{"compound": "Sc2MgAu3", "space_group": "P4/mmm, no. 123", "method": "ML-r2SCAN", "ω_p,max [eV]": 5.97}
{"compound": "Nb3AlB8", "space_group": "P6/mmm, no. 191", "method": "ML-r2SCAN", "ω_p,max [eV]": 6.17}
{"compound": "AgCdInPo3", "space_group": "C222_1, no. 20", "method": "ML-r2SCAN+rVV10", "ω_p,max [eV]": 0.71}
{"compound": "Ca3Y2Zr5Zn4In6Pt20", "space_group": "P2_1/m, no. 11", "method": "ML-r2SCAN", "ω_p,max [eV]": 4.01}
{"compound": "Hf6Mg5CoIrW3", "space_group": "Immm, no. 71", "method": "ML-r2SCAN", "ω_p,max [eV]": 3.75}
{"compound": "ordered Ca2Si0.25Sn0.75Sb", "space_group": "Cmcm, no. 63", "method": "ML-r2SCAN+rVV10", "ω_p,max [eV]": 2.34}
{"compound": "Cu3Ni3Ga2", "space_group": "Pmmm, no. 47", "method": "ML-r2SCAN", "ω_p,max [eV]": 5.56}
{"compound": "YSc5Ru6", "space_group": "Cmmm, no. 65", "method": "ML-r2SCAN", "ω_p,max [eV]": 6.63}
{"compound": "La2Au3Al6", "space_group": "P-62m", "method": "ML-r2SCAN", "ω_p,max [eV]": 4.27}
{"compound": "SrCa2Zn2Ge2", "space_group": "R-3m, no. 166", "method": "ML-r2SCAN+rVV10", "ω_p,max [eV]": 2.26}
{"compound": "Cu6AgZn", "space_group": "P-6m2, no. 187", "method": "ML-r2SCAN", "ω_p,max [eV]": 8.43}
{"compound": "Ga2FeCoIr7Rh", "space_group": "Pmmm, no. 47", "method": "ML-r2SCAN", "ω_p,max [eV]": 3.94}